Machine-learning estimates, not calculations

When F on O's site next to Mo on Al's site in alpha-Al2O3 [R-3c] is calculated with ML-predicted HSE06 (remark: shallow levels aren't counted), the ε(0/-1) − E$_v$ is 6.84 eV.
We ran ML-predicted HSE06 on the Ta-As pair ($\mathrm{Ta_{Hf}}$–$\mathrm{As_{O}}$) in o-hafnium oxide [Pca2$_1$, No. 29] and found that its E$_b$ (> 0 is attractive) for ($\mathrm{As_{O}}$–$\mathrm{Ta_{Hf}}$)$^{-6}$ from $\mathrm{As_{O}}^{-1}$ + $\mathrm{Ta_{Hf}}^{-5}$ is -0.04 eV.
When the vacancy-Ga pair ($\mathrm{Vac_{C}}$–$\mathrm{Ga_{C}}$) in 4H-silicon carbide is calculated with ML-predicted HSE06 (remark: shallow levels aren't counted), the E$_c$ − ε(-1/-2) is 0.05 eV.
When the W-Se pair ($\mathrm{W_{Ga}}$–$\mathrm{Se_{O}}$) in beta-gallium oxide is calculated with estimated HSE06, the E$_b$ (> 0 is attractive) for ($\mathrm{Se_{O}}$–$\mathrm{W_{Ga}}$)$^{+2}$ from $\mathrm{Se_{O}}^{0}$ + $\mathrm{W_{Ga}}^{+2}$ is -0.05 eV.
We ran surrogate HSE06 on the N-Cu pair ($\mathrm{N_{i}}$–$\mathrm{Cu_{i}}$) in bixbyite indium oxide and found that its E$_b$ (> 0 is attractive) for ($\mathrm{Cu_{i}}$–$\mathrm{N_{i}}$)$^{+1}$ from $\mathrm{Cu_{i}}^{+1}$ + $\mathrm{N_{i}}^{0}$ is 0.83 eV.
We ran ML-predicted HSE06 on the I-Ga pair ($\mathrm{I_{N}}$–$\mathrm{Ga_{Si}}$) in beta-silicon nitride (remark: shallow levels aren't counted) and found that its ε(+1/-1) − E$_v$ is 4.1 eV.
When Re on Zr's site next to interstitial F in monoclinic ZrO2 [P21/c] is calculated with estimated HSE06 (remark: shallow levels aren't counted), the ε(+2/+1) − E$_v$ is 2.34 eV.
When $\mathrm{Mn_{i}}$ diffusion in zincblende boron arsenide [F$\bar{4}$3m, No. 216] (+1 charge state) is calculated with ML-estimated r²SCAN, the migration barrier is 1.85 eV.
We ran ML-predicted HSE06 on the C-B pair ($\mathrm{C_{i}}$–$\mathrm{B_{Zr}}$) in ordered Hf$_{0.5}$Zr$_{0.5}$O$_2$ [Pc, No. 7] (compositionally ordered alloy) and found that its E$_b$ (> 0 is attractive) for ($\mathrm{B_{Zr}}$–$\mathrm{C_{i}}$)$^{-3}$ from $\mathrm{B_{Zr}}^{-1}$ + $\mathrm{C_{i}}^{-2}$ is 1.13 eV.
We ran surrogate HSE06 on Nb on Y's site next to interstitial Ni in cubic Y2O3 [Ia-3] and found that its E$_b$ (> 0 is attractive) for Fermi level in the middle of the gap is 0.21 eV.
When vacancy-assisted diffusion of substitutional N on Te sites in zincblende cadmium telluride [F$\bar{4}$3m, No. 216] (+1 charge state) is calculated with ML-estimated HSE06, the migration barrier is 1.55 eV.
We ran ML-estimated HSE06 on the Co-Hf pair ($\mathrm{Co_{i}}$–$\mathrm{Hf_{Ga}}$) in wurtzite gallium nitride [P6$_3$mc, No. 186] (remark: shallow levels aren't counted) and found that its ε(+3/+2) − E$_v$ is 0.79 eV.
When the F-Sr pair ($\mathrm{F_{i}}$–$\mathrm{Sr_{Be}}$) in bromellite (beryllium oxide) is calculated with surrogate HSE06, the E$_b$ (> 0 is attractive) for ($\mathrm{Sr_{Be}}$–$\mathrm{F_{i}}$)$^{-3}$ from $\mathrm{Sr_{Be}}^{-2}$ + $\mathrm{F_{i}}^{-1}$ is 1.53 eV.
When the Ga-Br pair ($\mathrm{Ga_{Al}}$–$\mathrm{Br_{N}}$) in wurtzite aluminum nitride [P6$_3$mc, No. 186] is calculated with ML-HSE06 (remark: shallow levels aren't counted), the ε(+2/0) − E$_v$ is 4.15 eV.
We ran ML-r²SCAN on Sc migration by the vacancy mechanism in TiSi2 [Fddd] (C54, on Si's site, paired with a vacancy of Si) and found that its migration barrier is 1.55 eV.
We ran ML-HSE06 on B on N's site next to interstitial F in h-BN [P63/mmc] and found that its E$_b$ (> 0 is attractive) for Fermi level at the conduction band minimum is -0.66 eV.
When N on O's site next to P on O's site in α-quartz SiO2 [P3221] is calculated with ML-HSE06, the E$_b$ (> 0 is attractive) for ($\mathrm{N_{O}}$–$\mathrm{P_{O}}$)$^{0}$ from $\mathrm{N_{O}}^{0}$ + $\mathrm{P_{O}}^{0}$ is 2.39 eV.
When Mo on Zn's site next to Si on Zn's site in ZnTe [F-43m] is calculated with estimated HSE06 (remark: shallow levels aren't counted), the ε(+3/+2) − E$_v$ is 0.03 eV.
We ran ML-r²SCAN on vacancy-assisted diffusion of substitutional N on As sites in zincblende aluminum arsenide [F$\bar{4}$3m, No. 216] (-3 charge state) and found that its migration barrier is 2.73 eV.
When K on Sn's site next to P on O's site in α-SnO [P4/nmm] is calculated with estimated HSE06, the E$_b$ (> 0 is attractive) for Fermi level in the middle of the gap is -0.03 eV.
We ran ML-estimated HSE06 on Ag migration by the interstitial mechanism in C [Fd-3m] (diamond-cubic, charge +1) and found that its migration barrier is 2.38 eV.
When the Y-W pair ($\mathrm{Y_{Ga}}$–$\mathrm{W_{In}}$) in IGZO [P2/m, No. 10] (compositionally ordered alloy) is calculated with surrogate HSE06 (remark: shallow levels aren't counted), the ε(+3/+2) − E$_v$ is 2.05 eV.
We ran surrogate HSE06 on $\mathrm{F_{i}}$ diffusion in anatase titanium dioxide [I4$_1$/amd, No. 141] (+1 charge state) and found that its migration barrier is 2.04 eV.
We ran ML-predicted HSE06 on the Ga-Fe pair ($\mathrm{Ga_{Sr}}$–$\mathrm{Fe_{Sr}}$) in tetragonal strontium titanate [I4/mcm, No. 140] (remark: shallow levels aren't counted) and found that its ε(0/-1) − E$_v$ is 3.16 eV.